Machine-learning estimates, not calculations

[ML-r²SCAN+rVV10] BaCu2O2 (001) (I41/amd) covered by RuO2 (110) (P42/mnm) (remark: this method failed a lab check: work of separation): work of interfacial separation = 1.41 J m-2
[ML-r²SCAN+rVV10] CaWO4 (101) (I41/a) covered by Al2Ge2O7 (110) (C2/c): work of interfacial separation = 1 J m-2
[ML-r²SCAN+rVV10] I-42m Ag2BaGeS4(001) on Fm-3m MgO(100): work of interfacial separation = 0.44 J m-2
[ML-r²SCAN+rVV10] Ti3InN (100) (Pm-3m) covered by NbN (100) (Fm-3m): work of interfacial separation = 2.94 J m-2